Surrogate-model predictions

germanium, Cl on the Ge site paired with a Ge vacancy [+1] by ML-r2SCAN → diffusion barrier 1.57 eV
SnO2 [P42/mnm], migration of interstitial manganese, rutile, charge +1 by estimated HSE06 → kinetic barrier to long-range diffusion 0.46 eV
SiC [P63mc], substitutional Sr on the Si sublattice diffusing with a Si vacancy, q = -2, 4H by ML-estimated r2SCAN → migration barrier 4.04 eV
Cu [Fm-3m], vacancy-mediated arsenic diffusion, fcc, on Cu's site, paired with a vacancy of Cu by estimated r2SCAN → hopping barrier for long-range diffusion 0.87 eV
GeO2 [P3121], Nb migration by the interstitial mechanism, α-quartz, charge +2 by ML-estimated HSE06 → migration enthalpy 0.92 eV
zinc-blende CdTe, interstitial Cr, q = +1 by estimated HSE06 → migration energy 0.53 eV
BN [P63/mmc], Ru migration by the interstitial mechanism, hexagonal, charge 0 by ML-HSE06 → hopping barrier for long-range diffusion 0.37 eV
zinc-blende ZnTe, -2 state of substitutional Ti on the Zn sublattice diffusing with a Zn vacancy by ML-predicted HSE06 → migration enthalpy 1.43 eV
rock-salt TiC, vacancy-assisted Cr on Ti sites (with V_Ti) by ML-r2SCAN → migration barrier 5.27 eV
InP [F-43m], interstitial Pt diffusion, zinc-blende, charge +1 by estimated r2SCAN → migration barrier 0.63 eV
ZrO2, Si_Zr with a neighbouring V_Zr with charge -4, tetragonal by ML-predicted r2SCAN → activation energy for migration 3.2 eV
Si2N2O, +1 state of the interstitial Zn atom, orthorhombic by surrogate r2SCAN → migration enthalpy 0.42 eV
C [Fd-3m], Se on the C site paired with a C vacancy, q = -2, diamond-cubic by ML-HSE06 → migration energy 8.62 eV
Sc2O3 [Ia-3], Co migration by the interstitial mechanism, bixbyite, charge +2 by ML-r2SCAN → kinetic barrier to long-range diffusion 1.37 eV
GaSb [F-43m], diffusing Ge interstitials with charge -2, zinc-blende by ML-estimated r2SCAN → migration enthalpy 0.94 eV
WS2, interstitial Cr atoms carrying total charge +1, bulk 2H by ML-r2SCAN → hopping barrier for long-range diffusion 0.81 eV
CaF2 [Fm-3m], Cr migration by the interstitial mechanism, fluorite-type, charge +3 by ML-predicted r2SCAN → long-range migration barrier 2.36 eV
monoclinic HfO2, substitutional Lu on the Hf sublattice diffusing with a Hf vacancy, q = -5 by surrogate HSE06 → rate-limiting migration barrier 2.82 eV
In2O3 [Ia-3], migration of interstitial gallium, bixbyite, charge +1 by estimated r2SCAN → migration enthalpy 1.09 eV
Ag [Fm-3m], H(Ag) diffusing via V(Ag), fcc by surrogate r2SCAN → energy barrier for diffusion (excluding formation) 0.55 eV
WSe2 [P63/mmc], Pd migration by the interstitial mechanism, bulk 2H, charge 0 by estimated r2SCAN → activation energy for migration 1.02 eV
TaC [Fm-3m], Pd hopping via vacancies, rock-salt, on C's site, paired with a vacancy of C by surrogate r2SCAN → long-range migration barrier 4.06 eV
GaP [F-43m], mobile interstitial Ta in the +5 charge state, zinc-blende by ML-estimated HSE06 → diffusion barrier 2.57 eV
GaN [P63mc], Mn migration by the interstitial mechanism, wurtzite, charge 0 by ML-r2SCAN → long-range migration barrier 0.9 eV
rhombohedral YOF, interstitially diffusing C in the +2 charge state by ML-HSE06 → migration barrier 1.28 eV
ZnO [P63mc], Cr migration by the interstitial mechanism, wurtzite, charge +2 by ML-r2SCAN → migration enthalpy 0.91 eV
C54 TiSi2, O(Si) diffusing via V(Si) by surrogate r2SCAN → activation energy for migration 1.11 eV
AlAs, Ta_Al–V_Al pair with charge -1, zinc-blende by ML-predicted r2SCAN → long-range migration barrier 2.12 eV
Y3Al5O12 [Ia-3d], Sn interstitial carrying total charge +4, garnet by estimated r2SCAN → activation energy for migration 1.67 eV
MoS2, P interstitial in charge state 0, bulk 2H by ML-predicted r2SCAN → migration barrier 0.84 eV
orthorhombic YF3, Cr(i) carrying total charge +2 by estimated HSE06 → long-range migration barrier 1.57 eV
Mo [Im-3m], Mo-site F with an adjacent Mo vacancy, bcc by estimated r2SCAN → energy barrier for diffusion (excluding formation) 1.19 eV